| compound | symmetry | system | functional | remark | result |
|---|---|---|---|---|---|
| Ru(0001) on a LaAlO$_{3}$(10$\bar{1}$4) (rhombohedral perovskite structure) substrate | - | - | ML-r2SCAN+rVV10 with HSE06 band edges | - | barrier height Φ$_{Bn}$ 1.75 eV |
| InGaAs$_{2}$(110)/PdTe interface | - | - | ML-r2SCAN | - | interface energy 0.49 J m⁻² |
| rhombohedral CuRh$_{3}$Ni$_{4}$ | R$\bar{3}$m, #166 | neutral vacant Cu site, Cu-rich | ML-r2SCAN | - | formation energy E$_{f}$ 1.43 eV |
| interface of In$_{0.625}$Al$_{0.0625}$Ga$_{0.3125}$As with In$_{x}$Al$_{1-x}$As (x = 0.5625), coherently strained to (001)-oriented InAs$_{0.875}$P$_{0.125}$ | - | - | ML-HSE06 + spin-orbit coupling | this method failed a lab check | conduction-band edge of In$_{0.5625}$Al$_{0.4375}$As above that of In$_{0.625}$Al$_{0.0625}$Ga$_{0.3125}$As 0.45 eV |
| monoclinic Zn$_{2}$MgS$_{3}$(010) surface | Cc, #9 | from the bulk band edges | ML-r2SCAN+rVV10 | - | VBM depth below vacuum 6.48 eV |
| tetragonal Dy$_{2}$CS(001) surface | I4$_{1}$/amd, #141 | - | ML-r2SCAN | - | work function Φ 3.42 eV |
| In0.3125Ga0.6875As0.4375P0.5625/GaAs0.875Sb0.125 on GaAs(001) | - | - | ML-HSE06 + spin-orbit coupling | this method failed a lab check | conduction-band edge of GaAs$_{0.875}$Sb$_{0.125}$ above that of In$_{0.3125}$Ga$_{0.6875}$As$_{0.4375}$P$_{0.5625}$ -0.07 eV |
| monoclinic RuNiBa$_{2}$Te$_{6}$ | P2, #3 | - | ML-r2SCAN | - | heat of formation -0.88 eV per atom |
| rhombohedral P | R$\bar{3}$m, #166 | dilute Ru dopant | ML-r2SCAN+rVV10 | - | solution energy referenced to the solute's elemental chemical potential 0.44 eV |
| Sc6Al2O | Fm-3m | (331) surface | ML-r2SCAN+rVV10 | - | work function Φ 3.49 eV |
| rhombohedral RuPt$_{3}$NaCs$_{2}$Te$_{6}$ | R$\bar{3}$m, #166 | - | ML-HSE06 | - | estimated band gap 0.91 eV |
| a-La$_{0.56}$W$_{0.3}$Si$_{0.14}$O$_{1.68}$N$_{0.23}$ | - | - | ML-r2SCAN+rVV10 | a learned potential made the glass | per-atom formation energy -3.01 eV per atom |
| InVMoO7 | P21/m | - | ML-r2SCAN | - | r2SCAN electronic dielectric constant 4.37 |
| amorphous Hf81Sr12Mg7 oxynitride with 43% N | - | - | ML-r2SCAN+rVV10 | a learned potential made the glass | Young's modulus E 138 GPa |
| trigonal Ga$_{2}$K$_{2}$As$_{2}$O$_{7}$(0001) surface | P$\bar{3}$m1, #164 | - | ML-r2SCAN | - | VBM depth below vacuum 4.89 eV |
| Al$_{0.9}$Ba$_{0.1}$O$_{1.05}$N$_{0.26}$/GaN gate stack | - | - | ML-r2SCAN with hybrid band edges | a learned potential made the glass; this method failed a lab check | electron injection barrier 2.15 eV |